ML-r²SCAN gives NbMoRh2 in P4/mmm a least unscreened plasma energy over polarisations of 7.49 eV.